Rough figures, taken from calculations and perturbed at random

1. α-quartz SiO2 [P3221], Ga on Si's site next to Hf on Si's site: approximate HSE06 (remark: Ga_Si–Hf_Si(0) has rearranged away from the named sites; Ga_Si–Hf_Si(-1) is lower with its parts further apart) ε(0/-1) above the valence band maximum 2.07 eV
2. wurtzite GaN, nitrogen atom at an interstitial site beside carbon at a gallium site: approximate HSE06 binding energy (positive if they attract) (C_Ga(+1) + N_i(+2) → C_Ga–N_i(+3)) 1.7 eV
3. monoclinic HfO2, substitutional Sr on the Hf sublattice: approximate HSE06 (remark: the host may rearrange around Sr_Hf(+2); the host may rearrange around Sr_Hf(+1)) position of the +2/+1 level above the VBM -0.02 eV
4. zinc-blende InP, Mg_In-Mg_In complex: approximate HSE06 (remark: the host may rearrange around Mg_In–Mg_In(0)) binding energy of the neutral pair 0.1 eV
5. wurtzite AlN, Si_Al-Zr_Al complex: approximate HSE06 (remark: the host may rearrange around Si_Al–Zr_Al(-1)) E_C − ε(0/-1) 0.65 eV
6. 4H-SiC, As in place of one Si atom paired with a C atom at an interstitial site: approximate HSE06 binding energy evaluated at mid-gap 0.06 eV
7. ZB GaAs, complex of carbon in place of one arsenic atom and substitutional selenium on the arsenic sublattice: approximate HSE06 binding energy (positive if they attract) (C_As(-1) + Se_As(+1) → C_As–Se_As(0)) 0.45 eV
8. rock-salt MgO, Li_Mg-Na_Mg complex: approximate HSE06 neutral-state association energy 0.36 eV
9. θ-Al2O3, Zn_i(+2): approximate HSE06 migration barrier (along [0 1 0]) 1.12 eV
10. HfZrO4 [Pc], nearest-neighbor pair of a C_O substitution and C replacing an O atom, an ordered alloy: approximate HSE06 (remark: a level of C_O–C_O may be missing) energy lowering upon pairing, C_O(0) + C_O(+2) → C_O–C_O(+2) 5.5 eV
11. orthorhombic Si2N2O, O on N's site next to a vacancy of N: approximate HSE06 (remark: v_N(0) can rearrange into a lower defect; v_N can rearrange into a lower defect) binding energy (Fermi level at mid-gap) 1.52 eV
12. InGaZnO4 [P2/m], Sn_Ga-V_Ga pair, an ordered alloy: approximate HSE06 (remark: v_Ga can rearrange into a lower defect) association energy for Sn_Ga(+1) + v_Ga(-3) → Sn_Ga–v_Ga(-2) 1.6 eV